1. Li₄MoO₅ [P1]: ML-r2SCAN+U and HSE06 static εr 14.4
2. CoRuAs4 [Cc]: ML-r2SCAN static εr 34.4
3. Li₆AsSe₅Br [Cc]: ML-r2SCAN static εr 8.2
4. CaMg2Tl3AsP12 [R-3m]: ML-HSEsol static εr 17.7
5. Li₄ZnBeO₄ [I4̄2m]: ML-r2SCAN static εr 8.3
6. Ni-diopside (CaNiSi₂O₆): ML-r2SCAN+U, with HSE06's ε∞ static εr 8.0
7. half-Heusler NdPdBi: ML-r2SCAN and r2SCAN+rVV10 static εr 21.4
8. Hg₂Te₅Mo₂Pb [P2/c]: ML-r2SCAN static εr 27.2
9. BaPS₄ [P1̄]: ML-r2SCAN and r2SCAN+rVV10 static εr 8.2
10. Sr₂LaFeO₅ [P2₁/m]: ML-r2SCAN static εr 19.7
11. YSc3S6 [P21/m]: ML-r2SCAN static εr 19.0
12. Ca3CdO4 [R-3m]: ML-r2SCAN+U and HSE06 static εr 14.4
13. SrMg₂Bi₂ [I4₁md]: ML-PBEsol+U static εr 21.0
14. ordered Ba₂.₂₅Sr₀.₇₅Lu₂Se₆ [Pbcm]: ML-r2SCAN static εr 15.6
15. K₂LiBi [R3̄m]: ML-r2SCAN and r2SCAN+rVV10 static εr 10.5
16. Y₄Ti₃O₁₂ [P1̄]: ML-r2SCAN static εr 24.1
17. Fe15ScO24 [R-3]: ML-r2SCAN, with HSE06's ε∞ static εr 20.3
18. PbBeGeO4 [Cm]: ML-r2SCAN static εr 17.9
19. Ba₃MnSe₄ [Cmmm]: ML-r2SCAN and r2SCAN+rVV10 static εr 18.1
20. ordered Zr₂.₂₅Ti₀.₇₅N₂O₃ [Cmc2₁]: ML-r2SCAN static εr 27.5
21. Ca₂YVN₄ [Pmn2₁]: ML-r2SCAN static εr 13.6
22. Bi₂OBr₄ [C2/c]: ML-r2SCAN static εr 22.5
23. CaVF₄ [I4₁md]: ML-r2SCAN+U and HSE06 static εr 5.62
24. BaCaZn2F8 [I-4]: ML-r2SCAN static εr 12.9
25. Nd₂C₂O₇ [Fd3̄m]: ML-r2SCAN static εr 13.0
26. FeNbO₄ [C2/m]: ML-r2SCAN+U and HSE06 static εr 18.8
27. Tb₂Co(SeO₄)₂(TeO₃)₂ [P1̄]: ML-r2SCAN+U and HSE06 static εr 8.5
28. HfNF [R-3m]: ML-r2SCAN and r2SCAN+rVV10 static εr 19.5
29. BiSr2O2(PO4) [P21/c]: ML-r2SCAN static εr 14.9
30. K2Mo3Te4 [Pm-3m]: ML-r2SCAN and r2SCAN+rVV10 static εr 13.1
31. Li₄V₅O₁₀ [P1]: ML-r2SCAN+U and HSE06 static εr 17.6
32. InGeS [R-3m]: ML-HSE06 static εr 10.5